amorphous Y2O3-MgO (42.5 mol% MgO, balance Y2O3) by ML-r²SCAN+rVV10 (remark: a learned potential made the glass) => dens. 4.70 g/cm3
amorphous Fe73Ta15Al4Co8 by ML-r²SCAN (remark: a learned potential made the glass) => dens. 9.57 g/cm3